Calculated results with some random noise added

approximate HSE06 run on Hf0.5Zr0.5O2 in hafnia's polar orthorhombic form, with Hf and Zr in alternate (001) planes, H at an interstitial site next to one La atom in place of a host Zr atom (remark: the host may rearrange around La_Zr–H_i(+2); the host may rearrange around La_Zr(+1)) finished: binding energy associated with La_Zr(+1) + H_i(+1) → La_Zr–H_i(+2) = -0.35 eV
approximate HSE06 run on polar orthorhombic HfO2, complex of Mg at a Hf site and Ti replacing a Hf atom (remark: the host may rearrange around Mg_Hf–Ti_Hf(0); the host may rearrange around Mg_Hf(0)) finished: binding energy in the neutral charge state = 1.35 eV
approximate HSE06 run on monoclinic ZrO2, N on the O site next to a H atom at an interstitial site finished: binding energy of the complex formed via N_O(+1) + H_i(+1) → N_O–H_i(+2) = 0.77 eV
approximate HSE06 run on θ-Al2O3, Ga on the Al site next to Ga at an Al site (remark: some electrons of Ga_Al–Ga_Al(-2) may be the host's own; the host may rearrange around Ga_Al–Ga_Al(-2)) finished: binding energy (attraction positive) for Ga_Al(0) + Ga_Al(0) + 2 e⁻ → Ga_Al–Ga_Al(-2) = -0.49 eV
approximate HSE06 run on MgO [Fm-3m], nearest-neighbour configuration of Na occupying one Mg site and one H atom in an interstitial position finished: binding energy (attraction positive) for Na_Mg(-1) + H_i(-1) → Na_Mg–H_i(-2) = -0.38 eV
approximate HSE06 run on wurtzite GaN [P63mc], nearest-neighbour pair of a single Ga vacancy and F occupying one N site finished: binding energy with the Fermi level at the conduction band's bottom = 3.38 eV
approximate HSE06 run on wurtzite AlN, substitutional hafnium on the aluminum sublattice beside calcium substituting for aluminum finished: binding energy of the pair in charge state -1 = 0.38 eV
approximate HSE06 run on tetragonal SrTiO3 [I4/mcm], interstitial H next to interstitial H (remark: sensitive to the host's soft mode; the perfect host can distort, which the reference lacks) finished: binding energy associated with H_i(+1) + H_i(+1) → H_i–H_i(+2) = -0.42 eV